Estimates from a network trained on simulations for real and hypothetical materials (not calculations):

[ML-r2SCAN+U] CeSiO3F (space group #12): CBM effective mass = 36 m0
[ML-r2SCAN] GeF4 (space group I41/amd): CBM effective mass = 0.61 m0
[ML-r2SCAN+rVV10] Hg3(SO4)2(OH)2·H2O (space group #15): CBM effective mass = 0.52 m0
[ML-r2SCAN+rVV10] C12H8BrClN2O4 (space group #2): CBM effective mass = 7.2 m0
[ML-r2SCAN] CsK2Sc(PO4)2 (space group #164): CBM effective mass = 1.61 m0
[ML-r2SCAN+U] Ba2Ni7F18 (space group #2): CBM effective mass = 16.8 m0
[ML-r2SCAN+rVV10] BaCuTaSe4 (space group #11): CBM effective mass = 1.31 m0
[ML-r2SCAN+U] weberite-type Na2NiGaF7: CBM effective mass = 0.68 m0